Neural-network predictions for materials that may not exist (not simulated directly):

When a Sr$_{0.5}$Pb$_{0.5}$Zr$_{0.25}$Ti$_{0.75}$O$_{3}$/BaHf$_{0.25}$Ge$_{0.75}$O$_{3}$ heterostructure, strained to Ba$_{0.5}$Sr$_{0.5}$TiO$_{3}$ (001) is calculated with an ML model of a dielectric-dependent hybrid + SOC (remark: this method failed a lab check), the E$_{c}$(BaHf$_{0.25}$Ge$_{0.75}$O$_{3}$) - E$_{c}$(Sr$_{0.5}$Pb$_{0.5}$Zr$_{0.25}$Ti$_{0.75}$O$_{3}$) is -0.02 eV.